Estimates, from a fitted model

Columns: ML-estimated volume per atom [Å³]; ML-estimated melting temperature [K]; ML-estimated bulk modulus [gigapascals]
H<sub>6</sub>In<sub>6</sub>SINO<sub>3</sub>: 17.64 701 28.4
K2Pt3Se2: 24.2 1053 42.9
Cu<sub>2</sub>ScSeSO<sub>10</sub>: 12.67 1117 60
Ba<sub>6</sub>Os<sub>2</sub>SeN<sub>6</sub>: 23.0 1471 55
FeC<sub>5</sub>Se<sub>4</sub>Cl<sub>4</sub>: 23.4 500 11.7
cesium magnesium fluoride CsMg<sub>4</sub>F<sub>9</sub>: 13.30 1328 62
K<sub>2</sub>EuCO<sub>3</sub>F<sub>3</sub>: 14.89 1135 48.2
LiEuAsSe3: 24.8 988 33.0